Estimates, from a fitted model

# ML-estimated Poisson's ratio; ML-estimated thermal conductivity k [W/(m K)]
RuPtAu | 0.35 35
Fe85P15 | 0.32 13
Tb$_{6}$Zn$_{23}$Ge | 0.25 19